Neural-network predictions for known or invented materials

Calculations on the β-AlInₓGa₁₋ₓO₃ (x = 0.25)/β-Al₁.₅In₀.₂₅Ga₀.₂₅O₃ interface on a (2̄01) β-Al₀.₇₅Ga₁.₂₅O₃ substrate with an ML model of a dielectric-dependent hybrid + spin-orbit coupling (remark: this method failed a lab check) yield an electron barrier from the first layer into the second of 0.39 eV. Calculations on Cl₉CsGe₂In (P1̄) with ML-r2SCAN yield an electronic permittivity by r2SCAN of 2.96. With ML-r2SCAN, we obtain for La5Si3 on CdS(000-1) an interface energy of -2.52 J/m². Calculations on BaN₂O₂Si₂ (P2₁/c) with ML-r2SCAN yield a mean electron mass of 0.66 electron masses. With ML-r2SCAN, we obtain for the (210) surface of AlFePdTi (F4̄3m) a work function of 4.06 eV. Calculations on tetragonal Nb₃B₂(110)/hexagonal AlN(101̄0), fit 2 with ML-r²SCAN+rVV10 (remark: this method failed a lab check) yield a work of separation of 2.89 J/m². With ML-r²SCAN+rVV10, we obtain for Cs₄Li₃MgSbTe₃ (C2/m) a shear modulus of 10.5 GPa. Calculations on FrLiO₄W (I4̄) with ML-r²SCAN+U yield a bulk modulus of 23.4 GPa. With ML-r²SCAN+rVV10, we obtain for an AgMg(110) coating on Li₂CO₃(001) (remark: this method failed a lab check) a work of separation of 0.37 J/m². Calculations on H at an interstitial site in In₃O₄P (P6₃) (optimal growth conditions for forming the defect) with ML-r²SCAN with HSE06 band edges (remark: further charges may be stable) yield a formation energy with Fermi level in mid gap of 1.50 eV. Calculations on a neutral vacancy on the O sublattice in MgO₂Se₂Y₂ (R3̄m) (O-rich limit) with ML-r2SCAN yield a defect formation energy of 6.78 eV. Calculations on a Cd(0001) coating on AlN(112̄0) with ML-r²SCAN+rVV10 (remark: this method failed a lab check) yield a work of separation of 0.90 J/m². Calculations on B₂S₃₀Sc₂₁Te (I4/mmm) with ML-PBEsol yield a shear modulus of 42.9 GPa. With ML-r²SCAN with HSE06 band edges, we obtain for HfW₂/BeTe(110) (remark: this method failed a lab check) an electron barrier of 1.39 eV. With ML-r2SCAN, we obtain for LaRuSnTh (Amm2) a bulk modulus of 78 GPa. With ML-r2SCAN, we obtain for amorphous SiO₂/HfO₂ with a mixed-oxide dipole layer (50% Ba, 50% Yb) (remark: a learned potential made the glass; this method failed a lab check; the HfO2 is largely crystalline) a threshold shift of -0.917 V. With ML-r²SCAN+U, we obtain for Ni₂O₈Si₃ (P4̄) a shear modulus of 32.0 GPa. With ML-r2SCAN, we obtain for Ti4Mo3 (P3m1) an energy of formation of -0.05 eV per atom. With ML-HSE06, we obtain for NaGaSnO4 (I-4) a predicted band gap of 4.14 eV. With ML-r²SCAN+rVV10, we obtain for C:H glass (11 at.% H, 2.598 g/cm3) (remark: a learned potential made the glass) a formation energy of 0.53 eV/atom. Calculations on ScSiTi (P4/nmm) with ML-r2SCAN yield a resistivity at 300 K of 41.9 μΩ cm. With ML-r2SCAN, we obtain for the (013) surface of Ge₂SmTh (Amm2) an adsorption energy of CH3 by r2SCAN of 0.12 eV. Calculations on 2L-Ti₂PtSe₂ with ML-r²SCAN+rVV10 (remark: this method failed a lab check) yield a work of separation of 0.399 J/m². With ML-r2SCAN, we obtain for a solid solution of carbon in ruthenium at a temperature of 600 K a free energy of segregation to grain boundaries of -1.07 eV.